formula  functional  remark  valence offset (film less substrate) [eV]
I41/a CaWO4(112) on Pc Ag2ZnSiS4(010)  ML-r²SCAN+rVV10 with HSE06 band edges  -  -2.37
film of CuRhO2(10-14) [R-3m] on Cs2O(0001) [R-3m]  ML-r²SCAN+rVV10 with HSE06 band edges  -  -0.73
film of Li2Te(110) [Fm-3m] on RuP2(010) [Pnnm], fit 4  ML-r²SCAN+rVV10 with HSE06 band edges  -  -0.37
Pnnm FeAs2(001) on C2/m MnPS3(001)  ML-r²SCAN+rVV10 with HSE06 band edges  -  1.44
film of PdF4(110) [Fdd2] on CuI(10-10) [P63mc]  ML-r²SCAN+rVV10 with HSE06 band edges  -  -1.51
film of Mg3NF3(100) [Pm-3m] on BaZnOS(010) [Cmcm]  ML-r²SCAN+rVV10 with HSE06 band edges  -  0.03
film of LaCuO2(01-12) [R-3m] on SnO(001) [P4/nmm]  ML-r²SCAN+rVV10 with HSE06 band edges  -  -1.26
film of AgGaSe2(103) [I-42d] on GeO2(10-10) [P3121]  ML-r²SCAN+rVV10 with HSE06 band edges  -  3.18
film of ZnSiN2(010) [Pna21] on SrO(100) [Fm-3m]  ML-r²SCAN+rVV10 with HSE06 band edges  -  1.16
film of YScO3(110) [Pnma] on SiC2N4(111) [Pn-3m]  ML-r²SCAN+rVV10 with HSE06 band edges  -  -0.13
film of PrNbO4(010) [C2/c] on La2O3(110) [Ia-3]  ML-r²SCAN+rVV10 with HSE06 band edges  4f levels left out  -0.93
film of LiF(100) [Fm-3m] on Nb2O5(100) [C2/c]  ML-r²SCAN+rVV10 with HSE06 band edges  -  -1.86
film of MoTe2(0001) [P63/mmc] on Ag2ZnSnS4(001) [I-42m], fit 2  ML-r²SCAN+rVV10 with HSE06 band edges  -  -0.09
film of PbS(110) [Fm-3m] on CaPtF6(01-12) [R-3]  ML-r²SCAN+rVV10 with HSE06 band edges  -  3.76
Amm2 KNbO3(010) on I41/amd BaCu2O2(100)  ML-r²SCAN+rVV10 with HSE06 band edges  -  -2.57
P-4m2 InGaSb2(100) [zincblende (110)] on Amm2 BaTiO3(100), fit 3  ML-r²SCAN+rVV10 with HSE06 band edges  -  3.18
film of MoTe2(0001) [P63/mmc] on SiSe2(110) [Ibam]  ML-r²SCAN+rVV10 with HSE06 band edges  -  1.21
film of Ba3In2O6(001) [I4/mmm] on RbTmS2(0001) [R-3m], fit 2  ML-r²SCAN+rVV10 with HSE06 band edges  4f levels left out  -1.97
film of ZrGeTe4(010) [Cmc21] on BaBiO3(10-1) [C2/m]  ML-r²SCAN+rVV10 with HSE06 band edges  -  0.48
film of AlF3(10-14) [R-3c] on AlNbO4(110) [C2/m]  ML-r²SCAN+rVV10 with HSE06 band edges  -  -3.27
film of Li3Sb(100) [Fm-3m] on BiOF(001) [P4/nmm]  ML-r²SCAN+rVV10 with HSE06 band edges  -  4.38
film of BeO(10-10) [P63mc] on BaSnH6(11-20) [R-3]  ML-r²SCAN+rVV10 with HSE06 band edges  -  -2.20
Pn-3m SiC2N4(110) on P63/mmc MoTe2(0001)  ML-r²SCAN+rVV10 with HSE06 band edges  -  -2.43
film of CaWO4(001) [I41/a] on PbTiO3(100) [P4mm]  ML-r²SCAN+rVV10 with HSE06 band edges  -  -2.34